YSc2Fe9Si6 (P-6, no. 174) was studied in ML-r2SCAN, where its spin polarisation of current equals 23 %.
Al6V8Cu2Si3C4 (R-3) was studied in ML-r2SCAN, where its spin polarisation of current equals -4 %.
Within ML-r2SCAN, Ba2Cu5Zn5 (Pmm2, no. 25) is found to have a spin polarisation of current of 6 %.
Zr4Ta2Mn3Ag6Au3 (Fmmm) was studied in ML-r2SCAN, where its spin polarisation of current equals 10 %.